Estimates for ideal, clean interfaces

Crystal & Method & Remark & Work of separation (WoS) [J m⁻²] \\
\hline
NbSe2 (0001)/CdZnTe2 (100) [zincblende (110)] & surrogate r2SCAN+rVV10 & this method failed a lab check: work of separation & 0.27 \\
Ru2B3 (10-11)/GaSb (100) & surrogate r2SCAN+rVV10 & this method failed a lab check: work of separation & 2.13 \\
ZrMo2 (111)/FeSn (0001) & surrogate r2SCAN+rVV10 & - & 4.63 \\
V3B2 (100)/SnF4 (001) & surrogate r2SCAN+rVV10 & this method failed a lab check: work of separation & 3.07 \\
Fm-3m Cu(100) on P21/m Zn3Mo2O9(101) & surrogate r2SCAN+rVV10 & this method failed a lab check: work of separation & 0.82 \\
MoP2 (010)/YH2 (111) & surrogate r2SCAN+rVV10 & - & 1.96 \\
ZrTe2 (0001)/Mo5Ge3 (110) & surrogate r2SCAN+rVV10 & - & 1.06 \\
YB4 (100)/CaZn2P2 (0001) & surrogate r2SCAN+rVV10 & this method failed a lab check: work of separation & 2.06 \\
Ac (111)/KO (111) & surrogate r2SCAN+rVV10 & this method failed a lab check: work of separation & 0.41 \\
V2B3 (010)/ZnGeAs2 (100) & surrogate r2SCAN+rVV10 & this method failed a lab check: work of separation & 2.79 \\
Pna21 BiInO3(100) on Pm-3m BaSnO3(110) & surrogate r2SCAN+rVV10 & - & 2.63 \\
Pnma LaGaO3(001) on R3c BiFeO3(11-20) & surrogate r2SCAN+rVV10 & - & 2.89 \\
Mg (10-10)/YSb (100) & surrogate r2SCAN+rVV10 & - & 0.99 \\
HfSe2 (0001)/CaCrO4 (100) & surrogate r2SCAN+rVV10 & - & 0.3 \\
Mg (10-10)/Os (10-11) & surrogate r2SCAN+rVV10 & - & 3.48 \\
HfTe3 (001)/K (100) & surrogate r2SCAN+rVV10 & - & 1.01 \\